Learned estimates of DFT results for real and hypothetical materials.

Compound & Method & Remark & Unrelaxed work of separation [J/m²] \\
\hline
CaHf on a-SiO2 & ML-r2SCAN & a learned potential made the glass & 2.84 \\